Estimates for ideal, clean interfaces

cubic Pd₃Sn (110) on a tetragonal TiAl (101) substrate by ML-estimated r²SCAN+rVV10 → work of separation 3.7 J/m²
Fm-3m Co(100) on P42/mnm TaO2(100) by ML-estimated r²SCAN+rVV10 → work of separation 2.18 J/m²
cubic C (110) on an orthorhombic Ba₂ZnBi₂ (010) substrate by ML-estimated r²SCAN+rVV10 → work of separation 1.52 J/m²
tetragonal ZrO₂ (100) on a tetragonal FeGa₃ (101) substrate by ML-estimated r²SCAN+rVV10 → work of separation 1.44 J/m²
orthorhombic CaAg (111) on a rhombohedral KDyS₂ (101̄4) substrate by ML-estimated r²SCAN+rVV10 (remark: this method failed a lab check: work of separation) → work of separation 0.97 J/m²
hexagonal Tc (101̄0) on a cubic SiC₂N₄ (110) substrate by ML-estimated r²SCAN+rVV10 (remark: this method failed a lab check: work of separation) → work of separation 0.81 J/m²
MAX-phase Ti₂GaN (101̄1) on a hexagonal Nb₂GaC (0001) substrate by ML-estimated r²SCAN+rVV10 → work of separation 4.19 J/m²
fcc Al (111) on a rhombohedral RbHoO₂ (101̄1) substrate by ML-estimated r²SCAN+rVV10 (remark: this method failed a lab check: work of separation) → work of separation 0.54 J/m²
hexagonal LaCu₂ (0001) on a hexagonal Zr (0001) substrate by ML-estimated r²SCAN+rVV10 → work of separation 3.4 J/m²
cubic CoAl (110) on a hexagonal Hf (0001) substrate by ML-estimated r²SCAN+rVV10 → work of separation 4.41 J/m²
P21/m ZrTe3(001) on Fd-3m Ge(110) by ML-estimated r²SCAN+rVV10 (remark: this method failed a lab check: work of separation) → work of separation 0.61 J/m²
Ti(0001) on Nb-ended Nb2AlC(0001) (211 MAX structure) by ML-estimated r²SCAN+rVV10 (remark: this method has passed no lab check, and failed one on pairs that react) → work of separation 4.88 J/m²